None of the values below was calculated or measured; each is a machine-learned estimate of what the named method would yield. Some random noise has been added.

Estimated HSE06 hybrid DFT puts the binding energy (isolated defects minus complex) for neutral pair from neutral constituents for Au on B's site next to interstitial Pt in h-BN (P63/mmc) at 4.9 eV.
For a rhenium–bromine defect pair (ReZn–BrSe) in zinc selenide, the estimated HSE06 hybrid DFT binding energy (positive if they attract) (between neutral defects) is 0.31 eV.
For the binding energy (positive if they attract) (between neutral defects) for the vacancy-Zn pair (V_Te–Zn_i) in CdTe (cadmium telluride), the estimated HSE06 hybrid DFT value is about 1.6 eV.
If estimated r2SCAN meta-GGA is used for interstitial Ti at the Ge(001) face beneath a layer of ScGe (remark: an idealized interface), the resulting segregation energy per dopant atom is -1.4 eV.
Note that the estimated r2SCAN meta-GGA segregation energy for an extra Ta atom between lattice sites located at the Si(110)/NiSi2 boundary (remark: an idealized interface) is -2.5 eV.
As for the Bi-on-Ge substitution at the interface between PdCu (relaxed from COD 9008813) and Ge(001) (remark: an idealized interface), the solute segregation energy (energy with the dopant at its preferred interface site less that with it in the semiconductor) with estimated r2SCAN meta-GGA comes out at -1.20 eV.
Turning to a sulfur–sodium defect pair (S$_\text{O}$–Na$_\text{i}$) in ordered Hf$_{0.5}$Zr$_{0.5}$O$_2$ (Pc, an ordered alloy), the estimated HSE06 hybrid DFT binding energy (positive if they attract) (between neutral defects) amounts to 0.19 eV.
What does estimated r2SCAN meta-GGA give for the relaxed work of adhesion of the TiN(001)/TiSi(210) (FeB structure) boundary decorated with S at 1/3 monolayer coverage (remark: not checked against measurements)? 0.5 J/m^2.
Method: estimated HSE06 hybrid DFT; property: binding energy (energy released when two neutral defects form a neutral pair); structure: the Sc_Mo substitutional defect as a nearest neighbour of an added B atom on top of the layer in 1L MoSe2; value: about 2.07 eV.
This section concerns the La-As pair (La_{Zn}–As_{Se}) in zinc-blende SeZn, whose binding energy (positive if they attract) (between neutral defects) in estimated HSE06 hybrid DFT is 2.55 eV.
Estimated HSE06 hybrid DFT | interstitial W bound to the vacancy-dopant cluster Mg4V in diamond-cubic Ge (Fd-3m, no. 227) (remark: all defects neutral) | interstitial trapping energy | 2.9 eV
Checked the estimated r²SCAN+rVV10 relaxed film-substrate work of separation for an overlayer of Au(111) on Ti-ended TiB2(0001) (aluminium diboride structure) with 9.0e14 atoms/cm² of Mg at the buried interface (remark: this method has passed no lab check, and failed one on pairs that react) and got 3.57 J/m^2.
The predicted sequential binding energy (energy with which the preformed neutral cluster holds one further neutral interstitial) for the Cl_i defect trapped by the NV complex in germanium (Ge), using estimated HSE06 hybrid DFT, is about 3.2 eV.
Property: pair binding energy (positive means attraction) for neutral defects; system: a vacancy of Si next to interstitial Ru in diamond cubic Si (Fd-3m); estimated HSE06 hybrid DFT value: 3.7 eV.
The best-site segregation energy that estimated r2SCAN meta-GGA assigns to interstitial Pd at the plane of contact between amorphous Sn0.6Zn0.4O1.6 and Si(001) (remark: an idealized interface; a learned potential made the glass) is about -0.56 eV.
